LaTlCu$_2$O$_4$ (space group R-3m) was studied in ML-HSE, where its estimated direct gap E$_g$^dir equals 2.32 eV.